# Properties predicted by machine learning for possibly hypothetical materials

* Mo₂Np₂Sr₈Cl₈O₁₃ in Imm2, #44: ML-r2SCAN electronic contribution to the dielectric constant from r2SCAN 3.9
* Pt₃Ga₂Zn₃Al₄Hf₁₂ in I4̄2m, #121: ML-r2SCAN modulus of elasticity in shear 68 GPa
* Ga₂BeO₄ in Pm, #6, 300 K: ML-r2SCAN κL (isotopically pure) 18 W m⁻¹ K⁻¹
* FeCaF₄ in R3̄, #148: ML-r2SCAN+U+rVV10 (remark: without LO-TO splitting) highest phonon wavenumber at q = 0 (without LO–TO splitting) 482 cm^-1
* Be₃SiSb₂Te₂ in P4̄m2, #115, temperature: 300: ML-r2SCAN+rVV10 average lattice thermal conductivity κL at 300 K without isotope scattering (Boltzmann transport equation, r2SCAN) 77 W m⁻¹ K⁻¹
* ZnTlKF₄ in I4mm, #107: ML-r2SCAN effective mass of electrons 0.7 m₀
* Fm-3m SrS(100) on Cmc21 Si2N2O(010): ML-r2SCAN+rVV10 with HSE06 band edges valence-band edge of SrS above that of Si₂N₂O 0.6 eV
* Pt₂V₄CN in Pm, #6, neutral Vac_Pt, Pt-rich: ML-r2SCAN formation enthalpy 2.1 eV
* Au₆InCrAl₇Zr in Pmm2, #25: ML-r2SCAN heat of formation -0.4 eV per atom
* film of orthorhombic KAuO₂(010) on tetragonal CuInS₂(110): ML-r2SCAN+rVV10 (remark: this method failed a lab check) work of separation 0.3 J m⁻²
* amorphous Si38Zr28Hf19Ta15 oxide: ML-r2SCAN+rVV10 (remark: a learned potential made the glass) elastic modulus 91 GPa
* UBaKO₄ in I4mm, #107: ML-r2SCAN+U effective mass of electrons 3 m₀
* a-Ga₁₃Si₂₂Se₄₉S₁₆ (at.%): ML-HSE06 (remark: a learned potential made the glass) predicted energy gap excluding band tails 2.8 eV
* NaCaSiO3(OH) in P21, H vacancy: ML-r2SCAN with HSE06 band edges (remark: further charges may be stable) (0/-) thermodynamic transition level above the valence band edge 1.7 eV
* FrTi2AlTlSb3Pt3 in P1, Sb vacancy: ML-r2SCAN with HSE06 band edges (remark: further charges may be stable) (+/0) thermodynamic transition level above the valence band edge 0.4 eV
* CrCu₇Y₂₄O₄₈ in P1̄, #2: ML-r2SCAN+U effective mass of electrons 12 m₀
* WNbZr₃ in C2/m, #12: ML-r2SCAN compression modulus 127 GPa
* Bi₄Pt₂Na in Pnma, #62, (0 1 1) slab: ML-r2SCAN surface energy γ 0.4 J m⁻²
* InAs0.5P0.5/In0.6875Al0.3125As on GaAs(001): ML-HSE06 + spin-orbit coupling (remark: this method failed a lab check) valence-band edge of InAs₀.₅P₀.₅ above that of In₀.₆₈₇₅Al₀.₃₁₂₅As 0.0 eV
* BaYMgAl2 in Pmm2: ML-r2SCAN ħω_p 2.6 eV
* tetragonal MoO₂(101)/cubic BAs(110) interface, lattice match 3: ML-r2SCAN+rVV10 with HSE06 band edges (remark: this method failed a lab check) n-type SBH 1.5 eV
* crystalline ReTa/a-SiO₂: ML-r2SCAN (remark: a learned potential made the glass; this method failed a lab check) EWF 4.2 eV
* In₃Zn₃Mg₁₀ in P6̄2m, #189: ML-r2SCAN modulus of elasticity in shear 22 GPa
* Tc₂Rb₅O₆ in C2/c, #15: ML-r2SCAN modulus of elasticity in shear 14 GPa